Estimates for ideal, clean interfaces

With ML-r²SCAN+rVV10, we obtain for BAs (111)A [F-43m] on SrZn2P2 (0001) [P-3m1] a W_sep of 0.62 J m-2. With ML-r²SCAN+rVV10, we obtain for Hf2S (0001) [P6_3/mmc] on Au (110) [Fm-3m] a W_sep of 4.12 J m-2. With ML-r²SCAN+rVV10, we obtain for the Mo (110)/RhSi (110) interface (remark: this method has passed no lab check, and failed one on pairs that react) a W_sep of 4.04 J m-2. Calculations on Cr (100) [Im-3m] on Cu2SiS3 (010) [Cc] with ML-r²SCAN+rVV10 (remark: this method failed a lab check: work of separation) yield a W_sep of 2.36 J m-2. Calculations on CrB4 (001) [Pnnm] on AlP (110) [F-43m] with ML-r²SCAN+rVV10 (remark: this method failed a lab check: work of separation) yield a W_sep of 2.12 J m-2. Calculations on Pnnm InS(100) on Fm-3m SrF2(110) with ML-r²SCAN+rVV10 yield a W_sep of 0.5 J m-2. Calculations on Fm-3m NdTe(100) on Fd-3m LuIr2(110) with ML-r²SCAN+rVV10 yield a W_sep of 2.55 J m-2. With ML-r²SCAN+rVV10, we obtain for I4/mmm NbGa3(112) on P6/mmm ZrB2(0001) a W_sep of 3.93 J m-2. With ML-r²SCAN+rVV10, we obtain for Pd (111) [Fm-3m] on Co (0001) [P6_3/mmc] a W_sep of 3.84 J m-2. With ML-r²SCAN+rVV10, we obtain for FeRh (110) [Pm-3m] on SrS (100) [Fm-3m] (remark: this method failed a lab check: work of separation) a W_sep of 1.4 J m-2. With ML-r²SCAN+rVV10, we obtain for Fm-3m NdS(100) on P-6m2 TaN(10-10) a W_sep of 1.83 J m-2. Calculations on Mo (110) [Im-3m] on RuB2 (110) [Pmmn] with ML-r²SCAN+rVV10 yield a W_sep of 5.03 J m-2. Calculations on BeS (100) [F-43m] on C (100) [Fd-3m] with ML-r²SCAN+rVV10 yield a W_sep of 1.8 J m-2. With ML-r²SCAN+rVV10, we obtain for Ti2AlC (0001) [P6_3/mmc] on AgAlSe2 (103) [I-42d] (remark: this method failed a lab check: work of separation) a W_sep of 2.9 J m-2. Calculations on MoGe2 (001) [Pnma] on SiC (110) [F-43m] with ML-r²SCAN+rVV10 (remark: this method failed a lab check: work of separation) yield a W_sep of 3.08 J m-2. With ML-r²SCAN+rVV10, we obtain for Pbca HfO2(010) on R3m CsGeI3(11-20) a W_sep of 0.55 J m-2. Calculations on Ag2BaGeS4 (001) [I-42m] on CaSe (100) [Fm-3m] with ML-r²SCAN+rVV10 yield a W_sep of 0.43 J m-2. Calculations on AgMg(110) on Ca-ended CaSnO3(010) (orthorhombic perovskite structure) with ML-r²SCAN+rVV10 (remark: this method failed a lab check: a work of adhesion's change between two substrates) yield a W_sep of 1.08 J m-2. Calculations on Pm-3m TiIr3(110) on P4/nmm ZrS(001) with ML-r²SCAN+rVV10 yield a W_sep of 2.57 J m-2. With ML-r²SCAN+rVV10, we obtain for Au (110) [Fm-3m] on AlP (110) [F-43m] (remark: this method failed a lab check: work of separation) a W_sep of 1.61 J m-2. With ML-r²SCAN+rVV10, we obtain for PdCu3 (110) [Pm-3m] on Li3N (10-10) [P6/mmm] (remark: this method failed a lab check: work of separation) a W_sep of 1.91 J m-2. With ML-r²SCAN+rVV10, we obtain for P63/mmc Lu(0001) on R-3m Ba3Nb2O8(0001) (remark: this method failed a lab check: work of separation) a W_sep of 0.83 J m-2. With ML-r²SCAN+rVV10, we obtain for Ca2SnO4 (111) [Pbam] on CuCrO2 (01-12) [R-3m] a W_sep of 1.4 J m-2. With ML-r²SCAN+rVV10, we obtain for Ta2C (01-11) [P-3m1] on MgO2H2 (0001) [P-3m1] (remark: this method failed a lab check: work of separation) a W_sep of 0.79 J m-2.